# Learned estimates of DFT results for materials that may not exist (not calculations)

1. monolayer ZrSe2 on IrTe2: ML-r2SCAN+rVV10 with HSE06 band edges (remark: this method failed a lab check) n-type SBH 0.26 eV
2. Tl2WO4 [C2]: ML-r2SCAN+rVV10 predicted band gap 3.48 eV
3. trigonal silicon ditelluride (01-11)/monoclinic zinc molybdate (110) interface: ML-r2SCAN+rVV10 with HSE06 band edges (remark: this method failed a lab check) n-type SBH 0.16 eV
4. rhombohedral PbGeTe2 [R-3m], S(i) defect: an ML model of the study of a defect (r2SCAN+rVV10, against HSE06's band edges) (remark: further charges may be stable) formation energy of the defect with the Fermi level at mid-gap, under growth conditions that favour it 1.50 eV
5. glassy Sn0.53In0.33Ti0.14O1.83: ML-r2SCAN+rVV10 (remark: a learned potential made the glass) density 6.38 g/cm³
6. amorphous Si77Ba11Mg8Mo4 oxynitride with 11% N: ML-r2SCAN+rVV10 (remark: a learned potential made the glass) density 2.98 g/cm³
7. orthorhombic Ba2BeSiAg4Te7 [Pmm2]: ML-r²SCAN κL (avg., isotopically pure, 300 K, r2SCAN-BTE) 0.42 W/(m K)
8. tetragonal CuSc2Te [P4/mmm]: ML-r2SCAN+rVV10 plasma frequency 3.41 eV